Machine-learning estimates, not calculations

Within ML-HSE, an interstitial cobalt atom neighboring antimony on a lattice site (Co_i–Sb_Ge) in diamond-cubic Ge (Fd-3m, no. 227) is found to have a binding energy (positive if they attract) (Fermi level at the conduction band's bottom) of -0.15 eV. Within ML-HSE, an yttrium substitutional on boron neighboring a sulfur substitutional on nitrogen (YB–SN) in BN (F-43m, no. 216) is found to have a binding energy (positive if they attract) (S_N(+1) + Y_B(0) + 2 e⁻ → S_N–Y_B(-1)) of 0.2 eV. Within ML-HSE, Mo on Si's site next to N on Si's site in diamond cubic Si (Fd-3m) is found to have a binding energy (positive if they attract) (between neutral defects) of 1.86 eV. Within estimated HSE, an interstitial sodium atom neighboring antisite nitrogen on the silicon sublattice (Na_i–N_Si) in sinoite (Si2N2O) is found to have a binding energy (positive if they attract) (N_Si(-2) + Na_i(+1) → N_Si–Na_i(-1)) of 3.28 eV.